ML-r2SCAN shifted to the HSE06 gap predicts that HgIF (P4/nmm) has a birefringence at a wavelength of 589 nm of 0.52.

ML-r2SCAN+rVV10 shifted to the HSE06 gap predicts that SrSe3 (P21212) has a birefringence at a wavelength of 589 nm of 1.01.